Estimated by a model fitted to DFT

[surrogate hybrid DFT (HSE06)] cubic Sc2O3 [#206], pair made of a Fe interstitial and Mg incorporated on the Sc sublattice: binding energy E_b for E_F at the CBM (> 0 is attractive) = 0.15 eV
[estimated hybrid DFT (HSE06)] wurtzite AlN, pair made of Se incorporated on the N sublattice and Lu incorporated on the Al sublattice (remark: shallow levels aren't counted): (1+/0) thermodynamic transition level below the conduction band edge = 0.62 eV
[ML-predicted hybrid DFT (HSE06)] 4H-SiC [P63mc], Ag on C's site next to interstitial Li (remark: shallow levels aren't counted): (1+/0) thermodynamic transition level above the valence band edge = 0.94 eV
[ML-hybrid DFT (HSE06)] α-quartz SiO2, pair made of Te incorporated on the O sublattice and C incorporated on the O sublattice: binding energy E_b for neutral defects (> 0 is attractive) = 1.6 eV
[ML-predicted hybrid DFT (HSE06)] rutile GeO2 [P42/mnm], C on O's site next to Nb on Ge's site (remark: shallow levels aren't counted): (7+/5+) thermodynamic transition level above the valence band edge = 0.55 eV
[estimated hybrid DFT (HSE06)] wurtzite ZnO [#186], pair made of a C interstitial and Al incorporated on the Zn sublattice (remark: shallow levels aren't counted): (3+/2+) thermodynamic transition level above the valence band edge = 0.52 eV
[ML-estimated DFT (r2SCAN)] zincblende ZnTe [#216], B_i migration, +3 charge state: migration barrier = 0.88 eV
[estimated hybrid DFT (HSE06)] β-Si3N4, pair made of B incorporated on the Si sublattice and Ag incorporated on the Si sublattice (remark: shallow levels aren't counted): (3−/4−) thermodynamic transition level above the valence band edge = 3.79 eV
[surrogate hybrid DFT (HSE06)] Si-I, pair made of a Li interstitial and a substitutional N impurity: binding energy E_b for E_F at the CBM (> 0 is attractive) = 1.23 eV
[estimated hybrid DFT (HSE06)] α-Al2O3 [R-3c], Ta on Al's site next to interstitial Cr: binding energy E_b for Ta_Al[1+] + Cr_i[0] -> (Ta_Al-Cr_i)[1+] (> 0 is attractive) = 1.47 eV
[ML-hybrid DFT (HSE06)] InGaZnO4 [#10], pair made of an O self-interstitial and Sr incorporated on the Ga sublattice, ordered arrangement of the alloy atoms (remark: shallow levels aren't counted): (1+/0) thermodynamic transition level above the valence band edge = 0.56 eV
[ML-hybrid DFT (HSE06)] hexagonal La2O3, pair made of Ti incorporated on the La sublattice and C incorporated on the O sublattice: binding energy E_b for C_O[2−] + Ti_La[1+] -> (C_O-Ti_La)[1−] (> 0 is attractive) = 1.42 eV
[estimated hybrid DFT (HSE06)] cubic BN, pair made of Ge incorporated on the B sublattice and Cl incorporated on the N sublattice (remark: shallow levels aren't counted): (1+/0) thermodynamic transition level above the valence band edge = 5.3 eV
[estimated hybrid DFT (HSE06)] zinc-blende GaAs [F-43m], Ni on Ga's site next to S on As's site: binding energy E_b for E_F at the CBM (> 0 is attractive) = 0.53 eV
[estimated DFT (r2SCAN)] zincblende ZnSe [#216], migration of the Mn_Zn–V_Zn pair, -2 charge state: migration barrier = 1.39 eV
[ML-predicted hybrid DFT (HSE06)] wurtzite GaN, pair made of Ti incorporated on the Ga sublattice and Cd incorporated on the Ga sublattice (remark: shallow levels aren't counted): (1+/0) thermodynamic transition level above the valence band edge = 0.06 eV
[ML-hybrid DFT (HSE06)] HfZrO4 [#7], pair made of a Cr interstitial and Ti incorporated on the Zr sublattice, ordered arrangement of the alloy atoms (remark: shallow levels aren't counted): (0/1−) thermodynamic transition level above the valence band edge = 4.07 eV
[ML-estimated hybrid DFT (HSE06)] cubic Y2O3 [#206], pair made of Zn incorporated on the Y sublattice and N incorporated on the O sublattice (remark: shallow levels aren't counted): (1−/2−) thermodynamic transition level below the conduction band edge = 2.62 eV
[ML-estimated hybrid DFT (HSE06)] baddeleyite-type HfO2, pair made of N incorporated on the O sublattice and B incorporated on the Hf sublattice: binding energy E_b for B_Hf[0] + N_O[4+] -> (B_Hf-N_O)[4+] (> 0 is attractive) = 3.89 eV
[ML-estimated hybrid DFT (HSE06)] diamond-cubic Ge [#227], pair made of a substitutional Ni impurity and a substitutional Ag impurity: binding energy E_b for Ag_Ge[1−] + Ni_Ge[0] -> (Ag_Ge-Ni_Ge)[1−] (> 0 is attractive) = 1.1 eV
[ML-predicted hybrid DFT (HSE06)] cubic GaSb, pair made of a Ga self-interstitial and Lu incorporated on the Ga sublattice: binding energy E_b for E_F at midgap (> 0 is attractive) = 0.27 eV
[ML-DFT (r2SCAN)] monoclinic ZrO2 [#14], Ta_i migration, +3 charge state: migration barrier = 2.43 eV
[ML-hybrid DFT (HSE06)] beta-Ga2O3 [C2/m], In on Ga's site next to interstitial Ni: binding energy E_b for Fermi level at the host's own trapped hole's level (> 0 is attractive) = -0.04 eV
[estimated hybrid DFT (HSE06)] tetragonal SrTiO3 [I4/mcm], N on O's site next to W on Ti's site (remark: shallow levels aren't counted): (4+/1+) thermodynamic transition level below the conduction band edge = 1.94 eV